| Formula | Theory | Remark | θ_c [°] |
|---|---|---|---|
| Zn(0001)/IrO2(110) | ML-r2SCAN+rVV10 | this method failed a lab check | 0 |
| Ni(111)/Mo5Si3(101) | ML-r2SCAN+rVV10 | this method failed a lab check | 41 |
| Cu(001)/Ca-terminated CaSnO3(010) | ML-r2SCAN+rVV10 | this method failed a lab check | 120 |
| CuAu(101) on B-ended ScB2(0001) (aluminium diboride structure) | ML-r2SCAN+rVV10 | this method failed a lab check | 0 |
| Ce(111)/V2C(110) | ML-r2SCAN+rVV10 | this method failed a lab check | 0 |
| CoAl(110)/rock salt-type TaN(110) | ML-r2SCAN+rVV10 | this method failed a lab check | 66 |
| Ti(0001)/layered boron nitride-type BN(0001) | ML-r2SCAN+rVV10 | this method failed a lab check | 119 |
| Sc(0001)/Pt-terminated PtCoO2(0001) | ML-r2SCAN+rVV10 | this method failed a lab check | 0 |
| V(110)/YOF(0001) | ML-r2SCAN+rVV10 | this method failed a lab check | 140 |
| Be(0001)/NbN(001) | ML-r2SCAN+rVV10 | this method failed a lab check | 89 |
| In(101)/WC-terminated W2C(110) | ML-r2SCAN+rVV10 | this method failed a lab check | 0 |
| Co(0001)/Ni2B(112) | ML-r2SCAN+rVV10 | this method failed a lab check | 46 |